Approximate values from a learned model (not simulated directly).

Calculations on Fd-3m LaRh2(111) on I4/mmm Ca4P2O(001), fit 2 with ML-r²SCAN+rVV10 (remark: this method failed a lab check) yield a work of separation of 1.58 J/m².
With ML-r²SCAN+rVV10, we obtain for monoclinic TiO (20-1)/monoclinic As2Te3 (001) (remark: this method failed a lab check) a work of separation of 1.96 J/m².